ML-r²SCAN+rVV10 predicts that NaHoHf$_2$O$_6$ in Imm2, no. 44 has an E$_{form}$ of -3.61 eV atom⁻¹.

ML-r²SCAN+rVV10 predicts that Be$_3$NiTe$_4$ in P4$_2$/mmc, no. 131 (temperature: 300) has a r2SCAN-BTE orientationally averaged lattice thermal conductivity at 300 K in the isotopically pure limit of 33 W/(m·K).